Estimated by a model fitted to DFT

[surrogate HSE] diamond cubic Si, Feᵢ-Zn_Si pair (remark: shallow levels aren't counted): (-1/0) charge transition level above the VBM = 0.63 eV
[ML-estimated HSE] α-quartz SiO2 in P3221, Al on Si's site next to Fe on Si's site (remark: shallow levels aren't counted): (0/+1) charge transition level above the VBM = 0.51 eV
[ML-HSE] β-Si₃N₄, Sc_Si-P_Si pair (remark: shallow levels aren't counted): (-2/0) charge transition level above the VBM = 4.47 eV
[surrogate HSE] zinc-blende SiGe, Fᵢ-Se_Si pair, ordered alloy (remark: shallow levels aren't counted): (-1/0) charge transition level above the VBM = 0.96 eV
[ML-predicted HSE] cassiterite (SnO₂), Mnᵢ-Al_Sn pair (remark: shallow levels aren't counted): (+1/+2) charge transition level above the VBM = 1.81 eV
[surrogate HSE] wurtzite AlN, Sr_Al-Ga_Al pair (remark: shallow levels aren't counted): (0/+1) charge transition level above the VBM = 0.73 eV
[ML-estimated HSE] 4H-SiC in P6₃mc, Niᵢ-C_Si pair (remark: shallow levels aren't counted): (+1/+2) charge transition level above the VBM = 0.1 eV
[estimated HSE] HfZrO4 in Pc, Sb on Zr's site next to interstitial C, an ordered alloy (remark: shallow levels aren't counted): (-3/-1) charge transition level above the VBM = 4.26 eV
[surrogate HSE] α-Al₂O₃ in R3̄c, v_Al-W_Al pair (remark: shallow levels aren't counted): (+1/+2) charge transition level above the VBM = 0.65 eV
[estimated HSE] InGaZnO₄ in P2/m, Si_In-P_Zn pair, ordered alloy (remark: shallow levels aren't counted): (+2/+4) charge transition level above the VBM = 2.13 eV
[estimated HSE] wurtzite ZnO in P6₃mc, In_Zn-As_Zn pair (remark: shallow levels aren't counted): (+3/+4) charge transition level above the VBM = 0.72 eV
[estimated HSE] ZrSiO₄ in I4₁/amd, v_Si-Zn_Zr pair (remark: shallow levels aren't counted): (-2/-1) charge transition level above the VBM = 1.7 eV
[ML-HSE] periclase (MgO), Naᵢ-C_Mg pair (remark: shallow levels aren't counted): (-1/0) charge transition level above the VBM = 5.08 eV
[surrogate HSE] h-BN, Ni_B-Mg_B pair (remark: shallow levels aren't counted): (0/+1) charge transition level above the VBM = 1.18 eV
[surrogate HSE] alpha-SnO in P4/nmm, Re on Sn's site next to interstitial Cu (remark: shallow levels aren't counted): (+2/+3) charge transition level above the VBM = 0.07 eV
[ML-predicted HSE] 2H-MoS₂, Y_Mo-Cl_S pair (remark: shallow levels aren't counted): (-1/0) charge transition level above the VBM = 0.25 eV
[ML-predicted HSE] c-In₂O₃, Li_In-F_O pair (remark: shallow levels aren't counted): (-1/0) charge transition level above the VBM = 0.92 eV
[ML-estimated HSE] bromellite (BeO), Beᵢ-Re_Be pair (remark: shallow levels aren't counted): (+1/+2) charge transition level above the VBM = 4.54 eV
[ML-predicted HSE] monoclinic HfO₂ in P2₁/c, Y_Hf-S_O pair (remark: shallow levels aren't counted): (+5/+7) charge transition level above the VBM = 0.54 eV
[ML-predicted HSE] tungstenite (WS₂) in P6₃/mmc, Y_W-Sr_W pair (remark: shallow levels aren't counted): (-1/0) charge transition level above the VBM = 0.45 eV
[ML-predicted HSE] zircon-type HfSiO₄, O_Hf-Fe_Hf pair (remark: shallow levels aren't counted): (+1/+2) charge transition level above the VBM = 0.75 eV
[surrogate HSE] monoclinic ZrO2 in P21/c, Ba on Zr's site next to interstitial N (remark: shallow levels aren't counted): (+1/+2) charge transition level above the VBM = 1.05 eV
[surrogate HSE] wurtzite GaN, Beᵢ-S_N pair (remark: shallow levels aren't counted): (+1/+3) charge transition level above the VBM = 2.82 eV
[surrogate HSE] anatase TiO₂, Nᵢ-Mn_Ti pair (remark: shallow levels aren't counted): (-2/-1) charge transition level above the VBM = 2.71 eV